These calculated values have been blurred a little, so none is exact.

The entry for Ag on a lattice site next to an interstitial H atom in diamond cubic Si (Fd-3m) records the approximate r2SCAN E_bind (> 0 is attractive) for (Ag_Si–H_i)⁺¹ from Ag_Si⁰ + H_i⁺¹ as 1.34 eV.
Based on approximate r2SCAN, the migration barrier in the (0 0 1) plane for interstitial Hf diffusion in LiTaO3 (R3c, rhombohedral, charge state +4) is estimated at 5.11 eV.
The predicted hole barrier from CdTe into Ag2BaGeS4 for a CdTe(110)/Ag2BaGeS4(001) stack, using approximate r2SCAN+rVV10 with HSE06 band edges, is about 0.11 eV.
Our approximate r2SCAN+rVV10 with HSE06 band edges estimate of the ΦBn for Pd(001) on NaCl(110) (rock salt structure) is about 3.30 eV.
Evaluating the ΦBp for PdCoO2 in contact with AlN(0001) (remark: this method failed its lab check) with approximate r2SCAN with HSE06 band edges gives about 1.4 eV.
Approximate HSE06 puts the metastable transition level ε(+6/+5) measured down from the CBM for N incorporated on the O sublattice next to an interstitial H atom in rutile GeO2 (remark: N_O–H_i(+6) can rearrange into a lower defect; N_O–H_i(+6) may not be converged; the host may rearrange around N_O–H_i(+6)) at 3.37 eV.
The predicted electron barrier from In2Se3-oct into HfSe3 for HfSe3 on In2Se3-oct (remark: unreliable, as it has next to no gap), using approximate r2SCAN+rVV10 with HSE06 band edges, is 0.89 eV.
Entry for Fe migration by the interstitial mechanism in Y2O3 (Ia-3, bixbyite, charge +3, unpaired electrons: 5): approximate HSE06 migration barrier for 3D percolation = 1.55 eV.
Density functional theory with approximate r2SCAN puts the dopant segregation energy (interface minus Si bulk) for Li as an interstitial at the interface of Si on Si0.75Ge0.25(001) (1.66×10¹⁴ per cm²) (remark: the alloy is an ordered stand-in) at about -0.1 eV.
If you need the metastable transition level ε(+1/0) measured from the VBM for Y incorporated on the Ca sublattice in α-CaF2, approximate PBE0 gives 9.6 eV.
We consider Ru alloyed with N (T = 400 K), for which the approximate r2SCAN GB segregation energy at the energetically preferred site is -1.7 eV.
The approximate r2SCAN+rVV10 with HSE06 band edges result for the hole barrier from ZrSe3 into WS2 of WS2 on ZrSe3 (remark: this method failed a lab check: barrier for holes) is about -0.45 eV.
Next is the S-on-As substitutional defect at the interface of Al0.5Ga0.5As on (001)-oriented GaAs (1.56×10¹⁴ per cm²), where approximate r2SCAN puts the energy on the As site in the first atomic layer of GaAs relative to the main interface site at about 0.0 eV.
The approximate r2SCAN value of the ΔG_seg (bulk → GB) for Ti alloyed with Li (T = 550 K) is about 0.10 eV.
Based on approximate dielectric-dependent hybrid + SOC, the electron barrier from La0.5Bi0.5ScO3 into KTa0.75Nb0.25O3 for La0.5Bi0.5ScO3/KTa0.75Nb0.25O3 on La0.5Bi0.5ScO3(001) (remark: this method failed a lab check: barrier for electrons) is estimated at -1.25 eV.
For P-3m1 La2O3(01-11) on Pbca HfO2(010), the electron barrier from HfO2 into La2O3 at the approximate r2SCAN+rVV10 with HSE06 band edges level of theory is 0.38 eV.
The short answer is that the approximate HSE06 E_bind (> 0 is attractive) for neutral defects for Be incorporated on the B sublattice next to C incorporated on the N sublattice in h-BN is about 0.1 eV.
